Machine-learning estimates, not calculations

a tetragonal CuGaSe₂(101)/cubic GeTe(110) stack was studied in surrogate r²SCAN+rVV10, where its separation work equals 0.56 J/m².

Na₂O(110) with a Ni(111) overlayer was studied in surrogate r²SCAN+rVV10 (remark: this method failed a lab check: a work of adhesion's change between two substrates), where its ideal work of separation (W_sep) equals 1.3 J/m².

P63/mmc Pt2Si3(10-10) on Cmcm NiB(111) was studied in surrogate r²SCAN+rVV10, where its separation work equals 2.22 J/m².

Within surrogate r²SCAN+rVV10, a cubic HfW₂(111)/InSe(0001) (P-6m2) stack (remark: this method failed a lab check: work of separation) is found to have a separation work of 2.3 J/m².

a cubic Al(111)/cubic AuZn(110) stack was studied in surrogate r²SCAN+rVV10, where its separation work equals 2.2 J/m².

Within surrogate r²SCAN+rVV10, a tetragonal Ti₂N(210)/orthorhombic NaAlF₄(010) stack (remark: this method failed a lab check: work of separation) is found to have a separation work of 0.32 J/m².

Fm-3m LiF(100) on I41/amd TaBO4(110) was studied in surrogate r²SCAN+rVV10, where its separation work equals 0.58 J/m².

Within surrogate r²SCAN+rVV10, a rhombohedral GaGeTe(0001)/hexagonal CaAgAs(0001) stack is found to have a separation work of 0.43 J/m².